Rough figures, taken from calculations and perturbed at random.

Our approximate HSE06 estimate of the 3D migration barrier for vacancy-assisted diffusion of substitutional B on Ge sites in germanium (q = -1) (remark: At the lowest form or the saddle a carrier is only weakly bound, and spreads over much of the supercell) is 2.69 eV.
Within approximate HSE06, the (1+/2+) defect level above the top of the valence band for the Nb-La pair (Nb_Zr–La_Zr) in monoclinic zirconia (remark: the host may rearrange around La_Zr–Nb_Zr(+2)) comes to 0.32 eV.
With the approximate r²SCAN+rVV10 with HSE06 band edges functional, the n-SBH for Ag(001) on LiYF4(101) (scheelite structure) works out to 3.9 eV.
Density functional theory with approximate HSE06 puts the interfacial segregation energy (Si bulk reference) for boron occupying Ge or Si lattice sites at the interface of Si0.5Ge0.5 on (110)-oriented silicon (at a coverage of 1.19 × 10¹⁴ atoms cm⁻²) (remark: the alloy is an ordered stand-in) at about -0.25 eV.
For Fd-3m C(100) on Pa-3 MgSe2(100), the conduction band offset Ec(C) − Ec(MgSe2) expected from approximate r²SCAN+rVV10 with HSE06 band edges is about 1.49 eV.
Our approximate HSE06 estimate of the pairing energy for neutral defects (positive = bound) for the Ti-C pair (Ti_Zr–C_O) in monoclinic zirconia (P21/c) is about 0.42 eV.
The table lists the approximate r²SCAN lowest calculated energy vs. the NN pair (charge 0, separation 3.87 Å) for the Y-F pair (Y_Ti–F_O) in anatase (titanium dioxide) as about 0.29 eV.
For reference, the approximate r²SCAN dopant energy at the interface relative to that in bulk GaN for Sc in place of Al or Ga at the interface of AlN on GaN(0001) (0.71×10¹⁴ per cm²) is -0.24 eV.
We report the approximate r²SCAN 3D migration barrier for migration of the O interstitial in gallium antimonide (q = 0) as about 1.26 eV.
The approximate r²SCAN functional places the energy with respect to the main interfacial site when replacing Ge in the first atomic layer of germanium for substitutional Be on Ge or Si sites at the Ge/Si(111) interface (at a coverage of 1.95 × 10¹⁴ atoms cm⁻²) at 0.18 eV.
